Machine-learning estimates, not calculations

surrogate r2SCAN+rVV10 run on cubic LuPd(110)/hexagonal BaNiO₃(101̄0) (remark: this method failed a lab check: work of separation) finished: work of separation (WoS) = 3.33 J/m2
surrogate r2SCAN+rVV10 run on fcc Pt(100)/rhombohedral Bi(011̄5) finished: work of separation (WoS) = 2.82 J/m2
surrogate r2SCAN+rVV10 run on M'-GdTaO₄(001)/rock-salt TmN(100) finished: work of separation (WoS) = 1.17 J/m2
surrogate r2SCAN+rVV10 run on cubic Si(110)/orthorhombic CaZrO₃(100) finished: work of separation (WoS) = 1.92 J/m2
surrogate r2SCAN+rVV10 run on Pm-3m YbPd(111) on R-3 CaSnO3(01-12) (remark: this method failed a lab check: work of separation) finished: work of separation (WoS) = 1.81 J/m2
surrogate r2SCAN+rVV10 run on δ-NbN(100)/rhombohedral MoB₂(101̄4) finished: work of separation (WoS) = 2.8 J/m2
surrogate r2SCAN+rVV10 run on fcc Au(100)/cubic Sr₃SnO(110) finished: work of separation (WoS) = 1.8 J/m2
surrogate r2SCAN+rVV10 run on hexagonal Ru(101̄0)/monoclinic HfSe₃(001) (remark: this method failed a lab check: work of separation) finished: work of separation (WoS) = 1.88 J/m2